Estimated by a model fitted to DFT

The Cr–Sn complex (Cr_i–Sn_C) in cubic diamond (C) was studied in ML-predicted HSE, where its pair binding energy for EF at the CBM (> 0 is attractive) equals 1.52 eV.

Within estimated HSE, the H–Cr complex (H_i–Cr_i) in 2H-WS2 (No. 194) is found to have a pair binding energy for EF at the VBM (> 0 is attractive) of -0.08 eV.

Within estimated HSE, the N–F complex (N_C–F_C) in 3C-SiC (No. 216) is found to have a pair binding energy for F_C^{+1} + N_C^{+1} + e⁻ -> (F_C-N_C)^{+1} (> 0 is attractive) of 0.01 eV.

Within ML-predicted HSE, the Ta–Nb complex (Ta_B–Nb_B) in hexagonal BN is found to have a pair binding energy for Nb_B^{0} + Ta_B^{0} -> (Nb_B-Ta_B)^{0} (> 0 is attractive) of 1.46 eV.